Li2CdSnSe4 (#121), for T = 300 K; ML-r²SCAN+rVV10; lattice thermal diffusivity αL: 3.37 mm²/s